Approximate values from a learned model (not calculations).

ML-r²SCAN predicts that the (510) surface of Ba2Mg3O5 [Cmc21] (from the bulk band edges) has an ionization potential (IP) of 4.15 eV.
an ML model of the study of a defect (r2SCAN+rVV10, against HSE06's band edges, with one trapped carrier's self-interaction removed) gives a boron dopant on a carbon site in carbon dioxide-I (remark: further charges may be stable) a defect formation enthalpy at mid-gap EF under the growth conditions most favourable to the defect of 3.35 eV.
ML-r²SCAN gives amorphous SiO2/HfO2 with an oxide layer of 50% Ac and 50% Pm (remark: a learned potential made the glass; this method failed a lab check; the HfO2 is largely crystalline) a ΔVt of -0.585 V.
ML-r²SCAN gives Os5Ir2B7 [P-6m2, hexagonal] a shear elastic modulus of 189 GPa.